According to ML-hybrid DFT (HSE06), an oxygen antisite on the fluorine site in Ba<sub>2</sub>Sn<sub>4</sub>O<sub>9</sub>F<sub>2</sub> (P-1, no. 2) (remark: further charges may be stable) has an acceptor level (0/−) above E<sub>v</sub> of 1.6 eV.